ML-r2SCAN+U+rVV10 gives MoC3OS2F7 [Pc, #7] an electron effective mass m* of 12.7 m0. ML-r2SCAN predicts that the (100) surface of La3Ir3Zn2 [Cmcm] has a work function φ of 3.07 eV. ML-r2SCAN+U gives the K4NaZrCuHgF8 (0 0 1) surface [P21/c, #14] (from the bulk band edges) an ionization energy of 3.11 eV. ML-r2SCAN+U gives Ba2Fe3HV6O22 [P-1, #2] an electron effective mass m* of 21.5 m0. ML-r2SCAN gives a crystalline Mo3Pd/HfO2 gate stack, with 2 O/nm² at the interface (remark: a learned potential made the glass; this method failed a lab check) a Φm,eff of 4.29 eV. ML-r2SCAN+rVV10 gives double-layer As2S3 (remark: this method failed a lab check) a work of adhesion of 0.261 J/m^2. ML-r2SCAN predicts that a-(Ga2O3)0.61(Al2O3)0.39 (remark: a learned potential made the glass) has a predicted Eg including tail states of 3.40 eV. ML-r2SCAN predicts that Ir and Y on each other's sites in Sr3YIr2O9 [P63/mmc] (charge: 0) has a defect formation energy E_form of a closely spaced antisite pair of 2.68 eV. ML-r2SCAN+rVV10 predicts that the BiGaIr2S6 (0 0 1) surface [P21/m, #11] (from the bulk band edges) has an ionization energy of 4.75 eV. ML-r2SCAN gives Sc in W at 850 K a GB segregation free energy of -0.69 eV. ML-r2SCAN+rVV10 gives TiO2(112) [I41/amd]/BaS(100) [Fm-3m] (remark: this method failed a lab check) an interfacial work of separation of 0.49 J/m^2. an ML model of a learned potential predicts that a-Ge6Si13Te81 has a density (d) of 5.08 g/cm³. ML-r2SCAN gives Ca2Cu4AuAs3 [R-3m, #166] a Drude plasma frequency calculated with r2SCAN of 3.54 eV. ML-HSEsol gives Ca6Al5InB18O6S36 [P1, #1] a heat of formation of -1.24 eV per atom. ML-r2SCAN+rVV10 with HSE06 band edges gives C2/m As2Te3(100) on I-4 InPS4(100) a valence-band offset (As2Te3 minus InPS4) of 2.12 eV. ML-r2SCAN+rVV10 gives Fe2TaAs3 [P21/m] a heat of formation of -0.24 eV per atom. ML-r2SCAN gives LiGaO2 [R-3m, #166] (temperature: 300) an isotopically pure average lattice thermal conductivity at 300 K (r2SCAN, BTE) of 10.7 W/(m·K). ML-r2SCAN predicts that the Sm2Mg6TaSb8Pt3 (10-11) surface [P3, #143] has a work function φ of 4.12 eV. ML-r2SCAN+U+rVV10 predicts that Bi2CuCoO6 [P-1, #2] has a heat of formation of -1.13 eV per atom. ML-r2SCAN+rVV10 gives a-As46S54 (remark: a learned potential made the glass) a Young's modulus of 15.2 GPa. ML-r2SCAN predicts that the Mo5AlC2 (1 0 0) surface [Immm, #71] has a work function φ of 4.38 eV. an ML model of the study of a defect (r2SCAN, against HSE06's band edges) gives the V_Tl defect in LiHf3Tl3Cu2Se9 [P-1, #2] (remark: further charges may be stable) a defect formation energy E_f (EF at midgap, most favorable chemical potentials) of -0.27 eV. ML-HSE06 predicts that the TaNbP9Ir3O31 (0 1 0) surface [P1, #1] (from the bulk band edges) has an ionization energy of 7.77 eV. ML-r2SCAN+U gives CrSnO(BO3) [Pnma, #62] a heat of formation of -2.23 eV per atom. ML-r2SCAN+rVV10 with HSE06 band edges gives the NaHF2(01-12) [R-3m]/Cu2MgSiSe4(010) [Pmn21] heterointerface a valence-band offset (NaHF2 minus Cu2MgSiSe4) of -5.12 eV. an ML model of the study of adsorption in HSE06+D4 (starting from r2SCAN's structures) gives the Cu2CdGeTe4 (1 2 0) surface [I-4, #82] an E_ads of CO (HSE06+D4) of -0.73 eV. ML-r2SCAN gives MgNb4Se8 [C2/m, #12] (remark: without LO-TO splitting) a highest phonon wavenumber at q = 0 (without LO–TO splitting) of 306 cm^-1. ML-r2SCAN, quasi-harmonic to first order predicts that ZrTi2Rh4 [I4/mmm, #139] has an average linear CTE at 300 K (r2SCAN) of 8.8 ppm/°C. ML-HSE06 gives BaSrNiMoO6 [R3, #146] a predicted energy gap of 3.59 eV. ML-r2SCAN with HSE06 band edges gives the F_O defect in Bi2O2(SO4) [C2/c, #15] (remark: further charges may be stable) a charge-state transition level (-1/0) referenced to the VBM of 3.60 eV. ML-r2SCAN predicts that Tb(SeO4)(OH) [P21/c] has a hole effective mass mh* of 5.8 m0. ML-r2SCAN+rVV10 predicts that ZrMo2O8(001) [C2/c]/LaYO3(100) [Pnma] (remark: this method failed a lab check) has an interfacial work of separation of 1.55 J/m^2.